Surrogate-model predictions (not calculations)

ML-r2SCAN run on fcc Ga, isolated Ge solute atom finished: solution energy E_sol (elemental solute reference) = 0.61 eV
ML-r2SCAN run on Ca in Im-3m, dilute Ni solute finished: solution energy E_sol (elemental solute reference) = 0.74 eV
ML-r2SCAN run on fcc Rh, isolated Al solute atom finished: solution energy E_sol (elemental solute reference) = -2.01 eV
ML-r2SCAN run on Ir in Fm-3m, isolated S solute atom finished: solution energy E_sol (elemental solute reference) = 2.83 eV